Co$_3$Hf deposited on a-SiO$_2$
functional: ML-r2SCAN meta-GGA
remark: a learned potential made the glass; this method failed a lab check
effective work function of the metal on the dielectric: 3.99 eV

NbLa on amorphous HfSiO4
functional: ML-r2SCAN meta-GGA
remark: a learned potential made the glass; this method failed a lab check
effective work function of the metal on the dielectric: 3.70 eV

crystalline VAlN$_2$ deposited on a-SiO$_2$
functional: ML-r2SCAN meta-GGA
remark: a learned potential made the glass; this method failed a lab check
effective work function of the metal on the dielectric: 3.54 eV

Hf3Sn on amorphous ZrO2 with 7 O/nm² between them
functional: ML-r2SCAN meta-GGA
remark: a learned potential made the glass; this method failed a lab check
effective work function of the metal on the dielectric: 3.61 eV

largely disordered Ti$_3$Hf deposited on a-Al$_2$O$_3$, with 7 O/nm² at the interface
functional: ML-r2SCAN meta-GGA
remark: a learned potential made the glass; this method failed a lab check
effective work function of the metal on the dielectric: 3.45 eV

crystalline Pd$_3$Ir deposited on a-HfSiO$_4$, with 2 O/nm² at the interface
functional: ML-r2SCAN meta-GGA
remark: a learned potential made the glass; this method failed a lab check
effective work function of the metal on the dielectric: 5.75 eV

largely disordered AuTl deposited on a-HfO$_2$
functional: ML-r2SCAN meta-GGA
remark: a learned potential made the glass; this method failed a lab check
effective work function of the metal on the dielectric: 4.19 eV

crystalline Zr3HfN4 on amorphous HfSiO4
functional: ML-r2SCAN meta-GGA
remark: a learned potential made the glass; this method failed a lab check
effective work function of the metal on the dielectric: 3.90 eV

Ta$_3$Sc deposited on a-Al$_2$O$_3$
functional: ML-r2SCAN meta-GGA
remark: a learned potential made the glass; this method failed a lab check
effective work function of the metal on the dielectric: 3.58 eV

largely disordered Sc3V on amorphous HfSiO4
functional: ML-r2SCAN meta-GGA
remark: a learned potential made the glass; this method failed a lab check
effective work function of the metal on the dielectric: 3.68 eV

crystalline Ru$_3$Sr deposited on a-HfO$_2$, with 7 O/nm² at the interface
functional: ML-r2SCAN meta-GGA
remark: a learned potential made the glass; this method failed a lab check
effective work function of the metal on the dielectric: 3.88 eV

W$_3$Ba deposited on a-HfO$_2$, with 2 O/nm² at the interface
functional: ML-r2SCAN meta-GGA
remark: a learned potential made the glass; this method failed a lab check
effective work function of the metal on the dielectric: 3.35 eV